Estimates from a network trained on simulations (not first-principles results):

With ML-r2SCAN+rVV10, we obtain for monoclinic In$_2$ZnGeN$_4$ (Pc) an estimated least direct gap of 0.82 eV.
With ML-r²SCAN, we obtain for Ba6Y6Zn48CuRh2 (P63/mmc) a reflectance (650 nm) of 62.8 %.